Formula  Symmetry  Case  Theory  Remark  Result
Nb  Im-3m  dilute Cu solute  ML-DFT (r2SCAN)  -  enthalpy of dissolution of the solute from its elemental form 0.46 eV
monolayer SnO on Mg(10-10)  -  -  ML-r2SCAN+rVV10 with HSE06 band edges  this method failed a lab check  electron injection barrier 1.48 eV